Estimates, from a fitted model

The ML-estimated atomic volume Ω exhibited by U$_2$Al$_4$Fe$_2$TeO$_{16}$ is 12.34 Å³ per atom.
Q: What is the ML-estimated formation enthalpy of SrAc$_4$Y$_2$O$_{10}$?
A: -3.68 eV/atom.